The following values are all machine-learning estimates of the named functional's results, rather than calculations or measurements. Some random noise has been added.

The ML-estimated hybrid DFT (HSE06) number for the E_bind (neutral defects, energy released on pairing) of the Mn-Hf pair (Mn_Al–Hf_i) in corundum (Al2O3) is about 4.44 eV.
For a layer of Cu(001) on a substrate of TaB(111) with an amount of S equivalent to 1/4 ML sandwiched between them (remark: not checked against measurements), ML-estimated DFT (r2SCAN) gives the relaxed work of separation (cost per unit area of detaching the film, with the impurity on the more favourable face) as about 1.3 J m⁻².
The segregation energy (energy change on moving the dopant from inside the semiconductor to its most stable interface site) that ML-estimated DFT (r2SCAN) assigns to the P_Si substitutional defect at the junction of Er5Si3 (Mn5Si3 type) and Si(111) (remark: an idealized interface) is about -2.1 eV.
For the Eb (neutral defects, > 0 is attractive) for the Ni–Na complex (NiZn–NaZn) in cubic zinc selenide, the ML-estimated hybrid DFT (HSE06) value is about 2.0 eV.
The ML-estimated DFT (r2SCAN) interfacial work of separation for the Mo(110)/β-gallia-type Ga2O3(100) interface after the addition of 5.7 atoms of B per square nanometre (remark: not checked against measurements) is about 0.9 J m⁻².
We consider Cu at an interstitial site where ZrH meets Si(110) (remark: an idealized interface), for which the ML-estimated DFT (r2SCAN) segregation energy (final minus initial energy as the dopant leaves the semiconductor interior for the best interface site) is about -1.6 eV.
The table lists the ML-estimated DFT (r2SCAN) segregation energy per atom (most stable interface position minus a position inside the semiconductor) for substitutional S on the Si site in the interfacial region of amorphous Al2Hf2O7/Si(001) (remark: an idealized interface; a learned potential made the glass) as -1.44 eV.
Going by ML-estimated DFT (r2SCAN), the interfacial segregation energy for Te occupying one Si site at the Si(111) face beneath a layer of VN (rock salt) (remark: an idealized interface) should be -1.5 eV.
[ML-estimated DFT (r2SCAN)] The dopant segregation energy (best interface site relative to the semiconductor interior, negative if the interface is preferred) for one Zr atom in an interstitial position at the buried interface of Y-covered Si(001) (remark: an idealized interface) is about -2.2 eV.
The entry for the Al_Si substitutional defect at the buried interface of amorphous B0.9Hf0.1O1.55-covered Si(001) (remark: an idealized interface; a learned potential made the glass) records the ML-estimated DFT (r2SCAN) dopant segregation energy as -0.9 eV.
Method: ML-estimated hybrid DFT (HSE06); property: binding energy (positive if they attract) (between neutral defects); structure: a pair made of a substitutional H impurity at the P site and a substitutional Y impurity at the Ga site (H(P)–Y(Ga)) in zincblende GaP (No. 216); value: 1.44 eV.
The binding energy (positive if they attract) (between neutral defects) that ML-estimated hybrid DFT (HSE06) assigns to Ni at an interstitial site adjacent to a Pt-on-Mg substitution in MgO is 2.41 eV.
The table lists the ML-estimated hybrid DFT (HSE06) pair binding energy (neutral defects, positive = bound) for interstitial Al next to interstitial Au in zinc-blende SiGe (F-43m, an ordered alloy) as 1.6 eV.
Question: For the vacancy–Cr complex (V_Si–Cr_Si) in 3C-silicon carbide, what is the complex binding energy for neutral pair from neutral constituents (positive if bound) in ML-estimated hybrid DFT (HSE06)? Answer: 1.46 eV.
For the Bi–Hf complex (Bi_O–Hfᵢ) in wurtzite BeO (P6₃mc, hexagonal), ML-estimated hybrid DFT (HSE06) gives the Eb (> 0 is attractive) for neutral defects as 5.2 eV.
Note that the ML-estimated hybrid DFT (HSE06) binding energy (neutral pair from neutral constituents, > 0 is attractive) for Sᵢ-Be_C in C (#227) is 8.83 eV.
